# A fitted model's guesses for materials that may not exist

tetragonal Nb2RuPdSn2 in I-42d; ML-r2SCAN; phonon cutoff frequency: 268 cm^-1
monoclinic AgSr2Br5 in C2/c; ML-r2SCAN+rVV10; phonon cutoff frequency: 178 cm^-1
rhombohedral Hf5Ga2C3 in R-3m; ML-r2SCAN; phonon cutoff frequency: 651 cm^-1
hexagonal Ba3NaLi2P3 in P63/mmc; ML-r2SCAN+rVV10; phonon cutoff frequency: 392 cm^-1
monoclinic Hg6Ti2O7 in P2/c; ML-r2SCAN; phonon cutoff frequency: 849 cm^-1
cubic MgSc2Se4 in Fd-3m; ML-r2SCAN; phonon cutoff frequency: 326 cm^-1
trigonal Ba3Sr2Ca4Mg3Si6O24 in P3; ML-r2SCAN; phonon cutoff frequency: 1046 cm^-1
CaV2Au2O4F14 in P21/c; ML-r2SCAN+rVV10; phonon cutoff frequency: 1130 cm^-1
tetragonal Cu2Sb in I4/mmm; ML-r2SCAN+rVV10; phonon cutoff frequency: 201 cm^-1
rhombohedral Zn2ScSbO6 in R3; ML-r2SCAN; phonon cutoff frequency: 745 cm^-1
monoclinic GeC2N6H12F6 in C2/m; ML-r2SCAN+rVV10; phonon cutoff frequency: 3768 cm^-1
trigonal LuAgO2 in P3m1; ML-r2SCAN; phonon cutoff frequency: 630 cm^-1
cubic SrFe2O4 in Fd-3m; ML-r2SCAN; phonon cutoff frequency: 636 cm^-1
orthorhombic PbHfS3 in Pnma; ML-r2SCAN+rVV10; phonon cutoff frequency: 346 cm^-1
rhombohedral In6MoO12 in R-3; ML-r2SCAN; phonon cutoff frequency: 778 cm^-1
monoclinic Ba3HfSe5 in C2/m; ML-r2SCAN+rVV10; phonon cutoff frequency: 244 cm^-1